{"compound": "Ta", "space_group": "Im-3m", "system": "Bi in dilute solid solution", "method": "ML-r2SCAN meta-GGA", "solution enthalpy referenced to the pure solute element [eV]": 0.73}
{"compound": "SrIr2Sb2", "space_group": "P4/nmm", "method": "ML-r2SCAN meta-GGA", "estimated Eg [eV]": 0.00}
{"compound": "Zn12Au2HgSn5", "space_group": "Fmm2", "system": "(010) surface", "method": "ML-r2SCAN meta-GGA", "adsorption energy of CO calculated with the r²SCAN functional [eV]": -0.26}
{"compound": "Li3CaBi2", "space_group": "P-3m1", "method": "ML-r2SCAN meta-GGA", "K0 [GPa]": 31.6}
{"compound": "amorphous Mo58Fe42 oxide", "method": "ML-r2SCAN+rVV10", "remark": "a learned potential made the glass", "ρ [g cm⁻³]": 4.80}
{"compound": "Cr(110) on Co-ended FeSi-structured CoSi(111)", "method": "ML-r2SCAN+rVV10", "remark": "this method failed a lab check", "W_sep [J/m²]": 4.06}
{"compound": "amorphous Sn86W7In7 oxide", "method": "ML-r2SCAN+rVV10", "remark": "a learned potential made the glass", "ρ [g cm⁻³]": 6.61}
{"compound": "HfTa4Ti3AlC4", "space_group": "P4/mmm", "system": "(113) surface", "method": "ML-r2SCAN meta-GGA", "WF [eV]": 3.93}
{"compound": "BaMg3Te4", "space_group": "I-42m", "method": "ML-r2SCAN+rVV10", "K0 [GPa]": 32.5}
{"compound": "a-As44Ge15S36Se5", "method": "ML-r2SCAN+D3", "remark": "a learned potential made the glass", "formation energy [eV atom⁻¹]": -0.06}
{"compound": "Li4Sr3P4", "space_group": "Immm", "method": "ML-r2SCAN meta-GGA", "effective hole mass [m_e]": 0.48}
{"compound": "Au3Tl on amorphous Al2O3", "method": "ML-r2SCAN meta-GGA", "remark": "a learned potential made the glass; this method failed a lab check", "effective work function (EWF) [eV]": 4.31}
{"compound": "Fd-3m MgCu2(111) on Pnma Ir2Si(001)", "method": "ML-r2SCAN+rVV10", "remark": "this method failed a lab check", "W_sep [J/m²]": 3.70}
{"compound": "Ba4LiCoSi6", "space_group": "P212121", "method": "ML-r2SCAN meta-GGA", "isotropic average of the lattice thermal conductivity tensor at 300 K without isotopic disorder (phonon Boltzmann equation, r2SCAN meta-GGA) [W/(m·K)]": 1.35}
{"compound": "Li2Pd2H5", "space_group": "Cmce", "system": "(311) surface", "method": "ML-r2SCAN meta-GGA", "WF [eV]": 4.04}
{"compound": "LiCuGa2Se4", "space_group": "I-4", "system": "temp. 300 K", "method": "ML-r2SCAN+rVV10", "isotopically pure lattice thermal conductivity [W/(m·K)]": 7.6}
{"compound": "a-B0.88Lu0.12OxNy (N/(N+O) = 0.56)", "method": "ML-r2SCAN+rVV10", "remark": "a learned potential made the glass", "E-modulus [GPa]": 100}
{"compound": "KMgP", "space_group": "P4/nmm", "system": "As on P's site", "method": "an ML model of the study of a defect (r2SCAN, against HSE06's band edges, with one trapped carrier's self-interaction removed)", "remark": "further charges may be stable", "E_f(defect) at EF = (EV + EC)/2 for the most favorable chemical potentials [eV]": 0.03}
{"compound": "Rh2Pt2AlGe3", "space_group": "Pm", "method": "ML-r2SCAN meta-GGA", "estimated Eg [eV]": 0.00}
{"compound": "AsSF", "space_group": "P21/m", "system": "Br on S's site", "method": "ML-HSE06 hybrid DFT", "remark": "further charges may be stable", "charge-state transition level (0/-) referenced to the VBM [eV]": 2.35}
{"compound": "ScGaGe2", "space_group": "Cmcm", "method": "ML-r2SCAN meta-GGA", "plasma frequency [eV]": 4.93}
{"compound": "Er3Ag2HgAu14", "space_group": "Imm2", "method": "ML-r2SCAN meta-GGA", "remark": "4f levels left out", "estimated Eg [eV]": 0.00}
{"compound": "MgZnSi2N4", "space_group": "Pc", "system": "(111) surface", "method": "ML-r2SCAN meta-GGA", "valence band maximum below the vacuum level [eV]": 4.81}
{"compound": "CuMg(SO4)2", "space_group": "P21/c", "system": "temp. 300 K", "method": "ML-r2SCAN meta-GGA", "isotopically pure lattice thermal conductivity [W/(m·K)]": 4.2}